Predictions of a model fitted to DFT for materials that may not exist (not simulated directly)

With ML-r²SCAN+rVV10 with HSE06 band edges, we obtain for Al(001) on B2O3(01−11) (trigonal boria structure) an n-SBH of 2.96 eV.